Estimated by a model fitted to DFT

[ML-estimated hybrid DFT (HSE06)] monoclinic HfO2 in P21/c, Ni_Hf-Hf_O pair: binding energy E_b for Hf_O (q = +6) + Ni_Hf (q = -1) → (Hf_O–Ni_Hf) (q = +5) (positive means attraction) = 3.15 eV
[ML-hybrid DFT (HSE06)] AlN, Fe_i-B_Al pair: binding energy E_b for B_Al (q = 0) + Fe_i (q = +2) → (B_Al–Fe_i) (q = +2) (positive means attraction) = 1.35 eV
[surrogate hybrid DFT (HSE06)] cubic In2O3, N_O-Cu_In pair (remark: shallow levels aren't counted): (+2/+3) thermodynamic transition level above the valence band edge = 1.25 eV
[estimated hybrid DFT (HSE06)] c-BN, V_N-Ca_B pair (remark: shallow levels aren't counted): (-2/-1) thermodynamic transition level above the valence band edge = 5.24 eV
[ML-hybrid DFT (HSE06)] InP, Sn_In-Ga_P pair (remark: shallow levels aren't counted): (-1/0) thermodynamic transition level above the valence band edge = 0.81 eV
[surrogate hybrid DFT (HSE06)] bixbyite Sc2O3, Si_Sc-C_O pair (remark: shallow levels aren't counted): (+3/+5) thermodynamic transition level above the valence band edge = 2.41 eV
[ML-DFT (r2SCAN)] zircon-type HfSiO4, vacancy-assisted diffusion of substitutional Se on O sites, net charge 0: migration barrier = 4.33 eV
[ML-estimated hybrid DFT (HSE06)] InGaZnO4 in P2/m, vanadium interstitial next to a Ti-on-Zn substitution, an ordered alloy: binding energy E_b for Ti_Zn (q = +2) + vanadium_i (q = +2) → (Ti_Zn–vanadium_i) (q = +4) (positive means attraction) = -1.24 eV
[ML-hybrid DFT (HSE06)] monoclinic Ga2O3, Cu_i-W_Ga pair: binding energy E_b for Fermi level at the host's own trapped hole's level (positive means attraction) = -2.57 eV
[surrogate hybrid DFT (HSE06)] Ge, Cl_i-V_Ge pair: binding energy E_b for V_Ge (q = -3) + Cl_i (q = +1) → (V_Ge–Cl_i) (q = -2) (positive means attraction) = 2.23 eV
[surrogate hybrid DFT (HSE06)] 4H-SiC, N_Si-Mo_Si pair: binding energy E_b for E_F = E_v + E_g/2 (positive means attraction) = 0.55 eV
[ML-estimated hybrid DFT (HSE06)] alpha-Al2O3, Co_i-Mo_Al pair: binding energy E_b for Mo_Al (q = -2) + Co_i (q = -1) → (Mo_Al–Co_i) (q = -3) (positive means attraction) = 1.41 eV
[ML-estimated hybrid DFT (HSE06)] ZrSiO4 in I41/amd, Mg_Si-La_Zr pair: binding energy E_b for neutral defects (positive means attraction) = 0.93 eV
[estimated DFT (r2SCAN)] diamond-cubic C, vacancy-assisted diffusion of substitutional Co on C sites, net charge 0: migration barrier = 6.79 eV
[surrogate hybrid DFT (HSE06)] Si, Li_i-Bi_Si pair: binding energy E_b for Bi_Si (q = +1) + Li_i (q = +1) → (Bi_Si–Li_i) (q = +2) (positive means attraction) = -0.36 eV
[ML-DFT (r2SCAN)] BeO in P63mc, Y migration by the vacancy mechanism, wurtzite, on Be's site, paired with a vacancy of Be, charge -1: migration barrier = 2.45 eV
[estimated hybrid DFT (HSE06)] GaAs, diffusion of interstitial I, singly negative: migration barrier = 0.97 eV
[ML-hybrid DFT (HSE06)] cubic Y2O3, N_i-Ge_Y pair: binding energy E_b for Ge_Y (q = +1) + N_i (q = 0) → (Ge_Y–N_i) (q = +1) (positive means attraction) = 1.04 eV
[surrogate hybrid DFT (HSE06)] 2H-MoS2 in P63/mmc, V_S-N_S pair: binding energy E_b for neutral defects (positive means attraction) = 0.51 eV
[ML-predicted hybrid DFT (HSE06)] 2H-WS2 in P63/mmc, Cr_i-Cl_i pair (remark: shallow levels aren't counted): (0/+1) thermodynamic transition level above the valence band edge = 1.15 eV
[estimated hybrid DFT (HSE06)] rhombohedral LaAlO3 in R-3c, C on Al's site next to Ge on Al's site: binding energy E_b for neutral defects (positive means attraction) = 0.92 eV
[ML-hybrid DFT (HSE06)] cuprite Cu2O, K_i-Ta_Cu pair (remark: shallow levels aren't counted): (+1/+2) thermodynamic transition level above the valence band edge = 1.09 eV
[estimated hybrid DFT (HSE06)] monoclinic ZrO2 in P21/c, N_i-Y_Zr pair: binding energy E_b for Y_Zr (q = -1) + N_i (q = -1) → (Y_Zr–N_i) (q = -2) (positive means attraction) = 0.01 eV
[surrogate hybrid DFT (HSE06)] ZnO, Zn_i-H_i pair: binding energy E_b for H_i (q = +1) + Zn_i (q = +2) + 2 e⁻ → (H_i–Zn_i) (q = +1) (positive means attraction) = -0.23 eV